Read every value below as a machine-learned estimate of what the stated method would give, not as a calculation or measurement. Some random noise has been added.

With exchange and correlation described by ML-predicted HSE06, the pair binding energy (energy of the isolated neutral defects minus that of the neutral pair) for the nearest-neighbour pair of one W atom in place of a host Si atom and Pd on the Ge sublattice in SiGe, ordered as zinc blende (the real alloy is random) is 0.36 eV.
The ML-predicted r2SCAN result for the interface segregation energy of Se at a site normally held by Si at the buried interface of TiB-covered Si(110) (remark: an idealized interface) is -2.6 eV.
The predicted neutral complex binding energy for the Cu interstitial paired with a single Sr atom replacing Ge at nearest-neighbour distance in Ge (Fd-3m), using ML-predicted HSE06, is about 2.2 eV.
If ML-predicted HSE06 is used for the complex formed when one Pt atom in an interstitial position joins a vacancy whose nearest neighbours include three Se in Ge, the resulting neutral-interstitial binding energy is 1.4 eV.
ML-predicted r2SCAN+rVV10 | FeSi-type CoSi(110) coated with Sn(100), with 0.88 ML of N at the boundary (remark: this method has passed no lab check, and failed one on pairs that react) | relaxed separation work | about 1.8 J/m2
Note that the ML-predicted r2SCAN interfacial dopant segregation energy for amorphous Tm0.7Al0.3O0.91N0.39 on SiGe3(001) with substitutional S at the interface (remark: an idealized interface; a learned potential made the glass) is about -2.31 eV.
We consider In(101) in contact with baddeleyite-type ZrO2(111) across an interface containing 8.1e14 atoms/cm² of O (remark: this method failed a lab check: a work of adhesion's change between two substrates), for which the ML-predicted r2SCAN+rVV10 relaxed separation work is 1.3 J/m2.
Based on ML-predicted HSE06, the binding energy for the 1NN complex of Na at an interstitial site with the Au interstitial in GeO2 (P42/mnm) (remark: all defects neutral) is estimated at 2.41 eV.
For the nearest-neighbour pair of a single Hf adatom and a single O atom replacing Mo in monolayer MoTe2 (remark: all defects neutral), ML-predicted HSE06 gives the binding energy as 3.98 eV.
Within ML-predicted HSE06, the incremental interstitial binding energy for one C atom in an interstitial position added to the vacancy-dopant cluster C2V in Ge (remark: all defects neutral) comes to 4.7 eV.
Next is Sb(0001)/TaSi2(10-11) (C40 structure) with O at 1/2 monolayer coverage between film and substrate (remark: not checked against measurements), where ML-predicted r2SCAN puts the film-substrate work of separation (including relaxation, with the impurity remaining on the surface where it is more stable) at about 0.6 J/m2.
At the ML-predicted HSE06 level, the neutral-pair binding energy for Li at a site normally held by Si and the W-on-Si substitution side by side in SiGe is 0.9 eV.
We report the ML-predicted r2SCAN segregation energy (dopant energy at the best interface site minus that inside the semiconductor) for an interstitial Na atom at the plane of contact between Lu (hcp) and SiGe(001) (remark: an idealized interface) as -0.91 eV.
With the ML-predicted HSE06 functional, the pair binding energy (energy of the isolated neutral defects minus that of the neutral pair) for the Re_Si substitutional defect in the first coordination shell of the Co interstitial in SiGe works out to 1.90 eV.
Note on the F-on-O substitution as a nearest neighbour of an extra W atom between lattice sites in rutile TiO2: binding energy (energy released when two neutral defects form a neutral pair) with ML-predicted HSE06 is about -1.4 eV.
